Estimated by a model fitted to DFT

Crystal	Functional	Remark	Work of separation W_sep [J m-2]
Ti₂N (110)/ThCl₄ (100) stack	estimated r²SCAN+rVV10	this method failed a lab check: work of separation	0.8
TeO₂ (100)/BaSnF₆ (011̄2) stack	estimated r²SCAN+rVV10	-	0.4
MoC (101̄0)/BaZnF₄ (010) stack	estimated r²SCAN+rVV10	this method failed a lab check: work of separation	0.4
P4/mmm TaRu(101) on Pm-3m Ba3SnO(111)	estimated r²SCAN+rVV10	-	2.3
TiW (110) [bcc (110)]/ZrOS (110) stack	estimated r²SCAN+rVV10	this method failed a lab check: work of separation	2.6
Ti₄O₅ (101)/Ta₅Ge₃ (110) stack	estimated r²SCAN+rVV10	-	3.5
Y₃Ge₅ (010)/TiSe (101̄0) stack	estimated r²SCAN+rVV10	-	1.1
DyH₂ (111)/SnSb₂Te₄ (0001) stack	estimated r²SCAN+rVV10	this method failed a lab check: work of separation	1